Estimated by a model fitted to DFT

Crystal, Method, Remark, Result
hexagonal molybdenum phosphide (0001)/CrB-type tantalum monoboride (111) interface, ML-predicted r2SCAN+rVV10, -, work of interfacial separation 5.65 J m⁻²
tetragonal tantalum phosphide (103)/Mn5Si3-type pentatitanium trisilicide (10-10) interface, ML-predicted r2SCAN+rVV10, -, work of interfacial separation 3.79 J m⁻²
Fm-3m Mg2Ge(110) on P63mc AlN(11-20), ML-predicted r2SCAN+rVV10, -, work of interfacial separation 1.38 J m⁻²
Al3Sc(111) bonded to lanthanum oxide (0001) (A-type sesquioxide type), ML-predicted r2SCAN+rVV10, this method failed a lab check: a work of adhesion's change between two substrates, work of separation (WoS) 1.17 J m⁻²
cubic yttrium monoselenide (100)/orthorhombic Nb3B4(001) interface, ML-predicted r2SCAN+rVV10, -, work of interfacial separation 1.91 J m⁻²
Fm-3m NbC(100) on Pm-3m MgPd(111), ML-predicted r2SCAN+rVV10, -, work of interfacial separation 2.18 J m⁻²
antifluorite diiridium phosphide (100)/hexagonal thulium(10-10) interface, ML-predicted r2SCAN+rVV10, -, work of interfacial separation 5.17 J m⁻²
hexagonal boron nitride (0001)/cubic indium phosphide (111)B interface, ML-predicted r2SCAN+rVV10, -, work of interfacial separation 0.27 J m⁻²
monoclinic Pt3Si(110)/cubic SiC2N4(111) interface, ML-predicted r2SCAN+rVV10, this method failed a lab check: work of separation, work of interfacial separation 1.15 J m⁻²
CuAu(101) bonded to tantalum pentoxide (111) (B-type pentoxide type), ML-predicted r2SCAN+rVV10, this method failed a lab check: a work of adhesion's change between two substrates, work of separation (WoS) 0.68 J m⁻²
I4/mmm NbGa3(001) on I4/mmm Pt2Si(100), ML-predicted r2SCAN+rVV10, -, work of interfacial separation 2.86 J m⁻²
body-centered cubic tantalum(110)/face-centered cubic aluminum(100) interface, ML-predicted r2SCAN+rVV10, -, work of interfacial separation 4.4 J m⁻²
P4/mmm TaRu(110) on R-3m KDyS2(0001), ML-predicted r2SCAN+rVV10, this method failed a lab check: work of separation, work of interfacial separation 0.4 J m⁻²
cubic iridium(111)/hexagonal iron monostannide (0001) interface, ML-predicted r2SCAN+rVV10, -, work of interfacial separation 5.3 J m⁻²
Pm-3m SrHg(110) on P-3m1 La2O2S(0001), ML-predicted r2SCAN+rVV10, this method failed a lab check: work of separation, work of interfacial separation 0.69 J m⁻²
hexagonal AuSn(10-11)/tetragonal platinum(II) sulfide (101) interface, ML-predicted r2SCAN+rVV10, this method failed a lab check: work of separation, work of interfacial separation 1.46 J m⁻²
hexagonal Pt2B(10-10)/rhombohedral aluminum carbide (0001) interface, ML-predicted r2SCAN+rVV10, this method failed a lab check: work of separation, work of interfacial separation 2.43 J m⁻²
barium(110) bonded to yttrium fluoride (001) (β-YF3 type), ML-predicted r2SCAN+rVV10, this method failed a lab check: a work of adhesion's change between two substrates, work of separation (WoS) 0.84 J m⁻²
tetragonal diplatinum silicide (112)/α-Co2Si(101) interface, ML-predicted r2SCAN+rVV10, -, work of interfacial separation 3.64 J m⁻²
CuAu-I-type platinum manganese (110)/rhombohedral antimony triiodide (01-12) interface, ML-predicted r2SCAN+rVV10, this method failed a lab check: work of separation, work of interfacial separation 1.25 J m⁻²
orthorhombic Na2PtO2(001)/cubic barium fluoride (110) interface, ML-predicted r2SCAN+rVV10, -, work of interfacial separation 1.15 J m⁻²
monoclinic Pt3Si(11-1)/cubic TaIr3(110) interface, ML-predicted r2SCAN+rVV10, -, work of interfacial separation 4.83 J m⁻²
B35 CoSn(10-10)/hexagonal gallium nitride (10-10) interface, ML-predicted r2SCAN+rVV10, this method failed a lab check: work of separation, work of interfacial separation 1.88 J m⁻²
rhombohedral KErTe2(0001)/silicon carbide (110) [F-43m] interface, ML-predicted r2SCAN+rVV10, -, work of interfacial separation 0.41 J m⁻²
strontium(001) bonded to dimolybdenum nitride (101) (anti-anatase type), ML-predicted r2SCAN+rVV10, "this method has passed no lab check, and failed one on pairs that react", work of separation (WoS) 2.37 J m⁻²
monoclinic Ni3Sn4(001)/orthorhombic arsenic pentoxide (100) interface, ML-predicted r2SCAN+rVV10, this method failed a lab check: work of separation, work of interfacial separation 2.03 J m⁻²
hexagonal BaAg5(0001)/cubic Pd3Sn(111) interface, ML-predicted r2SCAN+rVV10, -, work of interfacial separation 2.29 J m⁻²
Pm-3m LaMg(110) on Fd-3m YPt2(100), ML-predicted r2SCAN+rVV10, -, work of interfacial separation 2.72 J m⁻²
orthorhombic Fe3Al2Si4(010)/face-centered cubic gold(111) interface, ML-predicted r2SCAN+rVV10, -, work of interfacial separation 2.96 J m⁻²
antifluorite sodium telluride (110)/monoclinic yttrium tantalate (001) interface, ML-predicted r2SCAN+rVV10, -, work of interfacial separation 0.68 J m⁻²
platinum(001) bonded to iridium oxide (101) (rutile type), ML-predicted r2SCAN+rVV10, "this method has passed no lab check, and failed one on pairs that react", work of separation (WoS) 2.58 J m⁻²
orthorhombic YGe3(021)/MgCu2-type ZrW2(110) interface, ML-predicted r2SCAN+rVV10, -, work of interfacial separation 3.96 J m⁻²